PrZr3Zn5Ru2Au in P4/mmm, tetragonal by ML-r2SCAN -> mean sound speed 2.61 km/s
Sc2Mo3O12 in Ia-3d by ML-r2SCAN -> mean sound speed 3.26 km/s
RbCuAsO4 in P2_1, monoclinic by ML-r2SCAN -> mean sound speed 2.40 km/s
Ca2Zr8Ti2InCu2 in Amm2, orthorhombic by ML-r2SCAN -> mean sound speed 2.79 km/s